Machine-learning estimates for real and hypothetical materials (not calculations).

We ran ML-DFT (r2SCAN) on BaCa12Al2Fe10 [R32] (remark: probably metallic, and in good metals electrons carry most of the heat) and found that its minimum lattice thermal conductivity is 0.524 W/(m K). We ran ML-DFT (r2SCAN) on ZrTaMn2Nb4Ir8 [F-43m] and found that its reflectance (450 nm) is 55.8 %. When the Ce$_{In}$ defect in HgIn$_4$As$_4$Se [#160] (growth conditions giving the lowest defect formation energy) is calculated with ML-r2SCAN+rVV10 with HSE06 band edges (remark: further charges may be stable), the formation energy with Fermi level at valence band top (charge -1) is 3.28 eV. We ran ML-r2SCAN+rVV10 and r2SCAN on Y$_3$TiBi$_3$Pt$_2$ [#1] and found that its highest polar longitudinal frequency is 221 cm-1.